Rough figures, taken from calculations and perturbed at random.

Estimated top of the highest hop in which the guest moves for arsenic-vacancy-assisted migration of arsenic-site phosphorus in ordered zinc-blende InGaAs$_{2}$ (1+ charge state) (approximate DFT (r2SCAN)): 2.1 eV.
According to approximate hybrid DFT (HSE06), the top of the highest hop in which the guest moves for aluminum-vacancy-assisted migration of aluminum-site zinc in θ-Al$_{2}$O$_{3}$ (4- charge state) (remark: The guest and the vacancy have formal charges of one sign, so they may repel, and be kept together only by the definition) equals about 1.96 eV.
For a system consisting of Sr migration by the vacancy mechanism in ZrO2 (P21/c, monoclinic, on Zr's site, paired with a vacancy of Zr, charge -6) (remark: The guest and the vacancy have formal charges of one sign, so they may repel, and be kept together only by the definition), the approximate hybrid DFT (HSE06) top of the highest hop in which the guest moves is about 2.60 eV.
The value we adopt for the approximate hybrid DFT (HSE06) top of the highest hop in which the guest moves of gallium-vacancy-assisted migration of gallium-site calcium in wurtzite GaN (4- charge state) (remark: The guest and the vacancy have formal charges of one sign, so they may repel, and be kept together only by the definition) is about 0.6 eV.
The top of the highest hop in which the guest moves for oxygen-vacancy-assisted migration of oxygen-site sulfur in tetragonal SnO (2+ charge state), according to approximate DFT (r2SCAN), is 0.2 eV.
The predicted top of the highest hop in which the guest moves for copper-vacancy-assisted migration of copper-site palladium in fcc Cu, using approximate DFT (r2SCAN), is 1.2 eV.
Q: What is the approximate hybrid DFT (HSE06) top of the highest hop in which the guest moves for sulfur-vacancy-assisted migration of sulfur-site chlorine in bulk 2H-WS$_{2}$ (1+ charge state) (remark: At the highest saddle the closed shell isn't the lowest electronic state)? A: about 3.2 eV.
The approximate DFT (r2SCAN) prediction for the top of the highest hop in which the guest moves of titanium-vacancy-assisted migration of titanium-site gold in C54 TiSi$_{2}$ is about 1.2 eV.
The approximate hybrid DFT (HSE06) number for the top of the highest hop in which the guest moves of lanthanum-vacancy-assisted migration of lanthanum-site gallium in hexagonal La$_{2}$O$_{3}$ (3- charge state) is about 0.48 eV.
The top of the highest hop in which the guest moves for silicon-vacancy-assisted migration of silicon-site tin in 4H-SiC (neutral charge state, unpaired electrons: 2), according to approximate hybrid DFT (HSE06), is 4.96 eV.
For reference, the approximate DFT (r2SCAN) top of the highest hop in which the guest moves for nitrogen-vacancy-assisted migration of nitrogen-site carbon in orthorhombic Si$_{2}$N$_{2}$O (neutral charge state) is 4.34 eV.
The short answer is that the approximate DFT (r2SCAN) top of the highest hop in which the guest moves for Si migration by the vacancy mechanism in GaAs (F-43m, zinc-blende, on Ga's site, paired with a vacancy of Ga, charge -2) is 2.74 eV.
For reference, the approximate DFT (r2SCAN) top of the highest hop in which the guest moves for tellurium-vacancy-assisted migration of tellurium-site arsenic in zinc-blende CdTe (1+ charge state) is 2.11 eV.
If you need the top of the highest hop in which the guest moves for tantalum-vacancy-assisted migration of tantalum-site nickel in rock-salt TaC, approximate DFT (r2SCAN) gives 0.44 eV.
Based on approximate DFT (r2SCAN), the top of the highest hop in which the guest moves for indium-vacancy-assisted migration of indium-site yttrium in zinc-blende InP (3- charge state) is estimated at 0.2 eV.
With the approximate hybrid DFT (HSE06) functional, the top of the highest hop in which the guest moves for hafnium-vacancy-assisted migration of hafnium-site indium in monoclinic HfO$_{2}$ (5- charge state) (remark: The guest and the vacancy have formal charges of one sign, so they may repel, and be kept together only by the definition) works out to about 1.26 eV.
Result for Ru migration by the vacancy mechanism in TiSi2 (Fddd, C54, on Ti's site, paired with a vacancy of Ti), approximate DFT (r2SCAN) level, top of the highest hop in which the guest moves: 4.12 eV.
